1. MgCO3·3H2O nesquehonite: ML-r²SCAN+rVV10 mean electron effective mass 0.60 electron masses
2. InZnKBr4 (P21/m): ML-r²SCAN+rVV10 mean electron effective mass 0.77 electron masses
3. Hg2AgAsO4 (Pbam): ML-r²SCAN, without spin-orbit coupling, over all directions mean electron effective mass 0.38 electron masses
4. Mo3Sc2MgO9 (P-1): ML-DFT (r2SCAN) mean electron effective mass 9.6 electron masses
5. MgAg2Br4 (P1): ML-r²SCAN+U+rVV10 mean electron effective mass 0.33 electron masses
6. RbFe2Cl6 (C2/m): ML-r²SCAN+U+rVV10 mean electron effective mass 20.2 electron masses
7. Zn2Ag3KCl8 (P21/m): ML-DFT (r2SCAN) mean electron effective mass 0.42 electron masses
8. CdSb (Pbca): ML-r²SCAN+rVV10 mean electron effective mass 0.162 electron masses
9. V2MnAg2BaO8 (P-3): ML-r²SCAN+U mean electron effective mass 3.3 electron masses
10. Lu5B9O21 (P2/c): ML-DFT (r2SCAN) mean electron effective mass 1.47 electron masses
11. AlNS2Cl6 (P21/m): ML-r²SCAN+rVV10 mean electron effective mass 7.6 electron masses
12. Cs6Ni3Br8Cl4 (Cmmm): ML-r²SCAN+U+rVV10 mean electron effective mass 10.7 electron masses
13. BeSrBa2O4 (P21/c): ML-r²SCAN+rVV10 mean electron effective mass 0.86 electron masses
14. C10H22Cl6Ga2S2 (P-1): ML-r²SCAN+rVV10 mean electron effective mass 1.63 electron masses
15. CsBaBi (P-62m): ML-r²SCAN+rVV10 mean electron effective mass 0.165 electron masses
16. Bi2Ag3Ce2LiTe8 (P-1): ML-DFT (r2SCAN) mean electron effective mass 0.68 electron masses
17. YAs15O24 (Pm): ML-DFT (r2SCAN) mean electron effective mass 1.99 electron masses
18. InNaCl3 (R3): ML-r²SCAN+rVV10 mean electron effective mass 1.92 electron masses
19. Li4LuMgP3 (R3m): ML-r²SCAN+rVV10 mean electron effective mass 0.45 electron masses
20. USr2Cs3S6 (C2/m): ML-r²SCAN+rVV10 mean electron effective mass 6.0 electron masses
21. Cr3TlGe2S8 (Cm): ML-DFT (r2SCAN) mean electron effective mass 2.14 electron masses
22. K2Pu3O14Te2 (P-1): ML-r²SCAN+U mean electron effective mass 10.7 electron masses
23. Ti2Na6O7 (P21/c): ML-DFT (r2SCAN) mean electron effective mass 0.61 electron masses
24. RuTi11K12S30 (P1): ML-r²SCAN+rVV10 mean electron effective mass 8.3 electron masses
25. Cd2Zn20Mn3S15O10 (C2): ML-DFT (r2SCAN) mean electron effective mass 0.243 electron masses
26. Ba3In2As4O16 (P21/c): ML-DFT (r2SCAN) mean electron effective mass 0.44 electron masses
27. PbNiCr2O8 (C2/m): ML-r²SCAN+U mean electron effective mass 2.64 electron masses
28. Sn4Na4Br3Cl9 (C2/m): ML-r²SCAN+rVV10 mean electron effective mass 0.60 electron masses
29. V2LiO5 (P-1): ML-DFT (r2SCAN) mean electron effective mass 5.4 electron masses
30. Ag2Ba2Se3 (C2/m): ML-r²SCAN+rVV10 mean electron effective mass 0.265 electron masses
31. Ir3InNa4S8 (P42/n): ML-DFT (r2SCAN) mean electron effective mass 0.77 electron masses
32. HgMgK2F6 (Fm-3m): ML-DFT (r2SCAN) mean electron effective mass 0.66 electron masses